Calculated results with some random noise added

- diamond-cubic Ge (space group Fd-3m, cubic), In(Ge)-F(i): approximate HSE06 pair binding energy (positive means attraction) for In(Ge)^- + F(i)^- → (In(Ge)–F(i))^2- -0.42 eV
- tetragonal SrTiO3 (space group I4/mcm), Fe on Ti's site next to a vacancy of O: approximate HSE06 (remark: sensitive to the host's soft mode; the perfect host can distort, which the reference lacks) pair binding energy (positive means attraction) for Fe(Ti)^0 + V(O)^2+ → (Fe(Ti)–V(O))^2+ 0.79 eV
- InGaZnO4 (space group P2/m), Mg on Zn's site next to N on O's site, an ordered alloy: approximate HSE06 (remark: Mg_Zn–N_O(+5) has rearranged away from the named sites; Mg_Zn–N_O(+5) may not be converged; N_O(+5) may not be converged) pair binding energy (positive means attraction) for p-type limit, E_F = E_v -0.29 eV
- bixbyite In2O3 (space group Ia-3, cubic), Zr(In)-O(i): approximate HSE06 pair binding energy (positive means attraction) for neutral pair from neutral constituents 1.05 eV
- rhombohedral LaAlO3 (space group R-3c), Sr on La's site next to a vacancy of O: approximate HSE06 pair binding energy (positive means attraction) for Sr(La)^- + V(O)^+ → (Sr(La)–V(O))^0 0.17 eV
- quartz (O2Si) (space group P3221, trigonal), F(O)-S(O): approximate HSE06 (remark: the host may rearrange around F_O–S_O(+2)) pair binding energy (positive means attraction) for F(O)^+ + S(O)^+ → (F(O)–S(O))^2+ -0.54 eV
- rutile SnO2 (space group P42/mnm), Ga on Sn's site next to Nb on Sn's site: approximate HSE06 pair binding energy (positive means attraction) for Ga(Sn)^- + Nb(Sn)^+ → (Ga(Sn)–Nb(Sn))^0 0.95 eV
- 4H-SiC (space group P63mc), B on C's site next to F on C's site: approximate HSE06 pair binding energy (positive means attraction) for B(C)^- + F(C)^+ → (B(C)–F(C))^0 1.37 eV
- MgO (space group Fm-3m), N on O's site next to N on O's site: approximate HSE06 (remark: N_O–N_O(+4) may not be converged) pair binding energy (positive means attraction) for N(O)^+ + N(O)^3+ → (N(O)–N(O))^4+ 4.04 eV
- cubic AsGa, Te(As)-H(i): approximate HSE06 pair binding energy (positive means attraction) for neutral pair from neutral constituents 1.55 eV
- monoclinic HfO2 (space group P21/c), C on O's site next to C on O's site: approximate HSE06 (remark: C_O–C_O(+6) may not be converged; a level of C_O–C_O may be missing) pair binding energy (positive means attraction) for C(O)^3+ + C(O)^3+ → (C(O)–C(O))^6+ 2.2 eV
- 2H-MoS2 (space group P63/mmc, hexagonal), P(S)-V(Mo): approximate HSE06 (remark: P_S–v_Mo(0) can rearrange into a lower defect; P_S–v_Mo can rearrange into a lower defect) pair binding energy (positive means attraction) for neutral pair from neutral constituents 2.27 eV